{"compound": "amorphous Sb36Se64", "method": "an ML model of a learned potential", "density [g/cm³]": 5.19}
{"compound": "amorphous Ge48Te23Se29", "method": "an ML model of a learned potential", "density [g/cm³]": 4.98}
{"compound": "Ge15As7Te78 glass", "method": "an ML model of a learned potential", "density [g/cm³]": 5.42}
{"compound": "GeO1.063N0.624 glass", "method": "an ML model of a learned potential", "density [g/cm³]": 3.87}
{"compound": "Ge17Y11Ga11S61 glass", "method": "an ML model of a learned potential", "density [g/cm³]": 3.39}
{"compound": "amorphous As16Ga9Ge18Se26Te31", "method": "an ML model of a learned potential", "density [g/cm³]": 4.88}
{"compound": "Ge17As12Se40Te31 glass", "method": "an ML model of a learned potential", "density [g/cm³]": 4.61}
{"compound": "amorphous Si71Al29 oxynitride with 26% N", "method": "an ML model of a learned potential", "density [g/cm³]": 2.61}
{"compound": "S16Ge6Si78 glass", "method": "an ML model of a learned potential", "density [g/cm³]": 3.29}
{"compound": "As44Sb16Se40 glass", "method": "an ML model of a learned potential", "density [g/cm³]": 4.69}
{"compound": "55.5MgO–39.8GeO2–4.7Al2O3 glass (mol%)", "method": "an ML model of a learned potential", "density [g/cm³]": 3.39}
{"compound": "97.4SiO2–2.6Y2O3 glass (mol%)", "method": "an ML model of a learned potential", "density [g/cm³]": 2.30}